Values estimated by a neural network for materials that may not exist.

| Crystal | Symmetry | Case | Functional | Remark | Result |
|---|---|---|---|---|---|
| InxAl1−xAs (x = 0.4375)–AlxGa1−xAs (x = 0.25) heterointerface, coherently strained to (110)-oriented Ge | - | - | ML-HSE06 + spin-orbit coupling | this method failed a lab check | hole barrier from the first layer into the second 0.0 eV |
| amorphous HfO2–In2O3–CaO (62.1 mol% HfO2, 13 mol% In2O3, 24.9 mol% CaO) | - | - | ML-r2SCAN meta-GGA | a learned potential made the glass | static dielectric constant 17 |
| calcium difluoride | P4_2/mnm | F diffusing interstitially, ion charge: -1, path: the easiest | ML-r2SCAN on a learned potential's paths | - | migration barrier 0.2 eV |
| (110)-oriented Cu3Be surface | Pm-3m | - | ML-r2SCAN meta-GGA | - | work function 4.6 eV |
| β-Al0.25In0.25Ga1.5O3–β-AlInxGa1−xO3 (x = 0.25) heterointerface, coherently strained to (001)-oriented β-AlGaO3 | - | - | an ML model of a dielectric-dependent hybrid + spin-orbit coupling | this method failed a lab check | electron barrier from the first layer into the second 0.6 eV |
| fcc Cu(100)/tetragonal Ba2TiO4(001), fit 2 | - | - | ML-r2SCAN+rVV10 | this method failed a lab check | work of separation 0.7 J/m² |
| CsTlCrGeBr6 | P-1 | - | ML-r2SCAN+rVV10 | - | bulk modulus 19 GPa |
| OsZr on amorphous SiO2 | - | - | ML-r2SCAN meta-GGA | a learned potential made the glass; this method failed a lab check | effective work function 3.6 eV |
| Ba5Pd4S | P42/mmc | - | ML-PBEsol + spin-orbit coupling | - | phonon-limited resistivity at 300 K 58 μΩ cm |
| GaPSe4 | P-42c | for T = 300 K | ML-r2SCAN+rVV10 | - | isotopically pure lattice thermal conductivity 2.2 W/(m K) |
| hexagonal InGaO3(0001)/orthorhombic YF3(101) heterointerface | - | - | ML-r2SCAN+rVV10 with HSE06 band edges | - | valence offset (film less substrate) 2.7 eV |
| Dy3Ag3Sb4 | I-43d | - | ML-r2SCAN, quasi-harmonic to first order | - | mean linear thermal expansion at 300 K by r2SCAN 16 10⁻⁶/K |
| (10-10)-oriented KCaBe2(BO3)2Br surface | P-31c | - | ML-r2SCAN meta-GGA | - | surface energy 0.9 J/m² |
| (CH4)2WO3·H2O | P2_1/c | - | ML-r2SCAN+rVV10 | - | electron effective mass 11 electron masses |
| hexagonal Ta3AlC2(0001)/tetragonal WSi2(001) | - | - | ML-r2SCAN+rVV10 | this method failed a lab check | work of separation 4.8 J/m² |
| Sr2Pt4AuGe3 | P-4m2 | - | ML-r2SCAN meta-GGA | - | plasma frequency 4.5 eV |
| ScRuGe | P-62m | one ruthenium and one scandium atom with their lattice sites swapped, charge: 0 | ML-r2SCAN meta-GGA | - | energy to exchange two nearby atoms 2.9 eV |
| amorphous Si0.64Ta0.22Sr0.14O1.01N0.64 | - | - | ML-HSE06 hybrid DFT | a learned potential made the glass | estimated gap with tail states 3.5 eV |
| Ni4B3/3C-SiC(110) | - | - | ML-r2SCAN with HSE06 band edges | this method failed a lab check | electron barrier 0.6 eV |
| (11-20)-oriented TaAl2 surface | P6_3/mmc | - | ML-RPBE | - | adsorption energy of S by RPBE -2.2 eV |
| In3AlO6 | R3 | (10-11) surface | ML-r2SCAN meta-GGA | - | surface energy 1.5 J/m² |
| amorphous SiO2/HfO2 with an oxide layer of 75% Sn and 25% W | - | - | ML-r2SCAN meta-GGA | a learned potential made the glass; this method failed a lab check; the HfO2 is largely crystalline | threshold shift -0.13 V |
| (001)-oriented In3Bi3Te2As4 surface | C2/m | - | ML-r2SCAN+rVV10 | - | work function 4.6 eV |
| RhPtGe2 | Pnma | - | ML-r2SCAN meta-GGA | - | phonon-limited resistivity at 300 K 34 μΩ cm |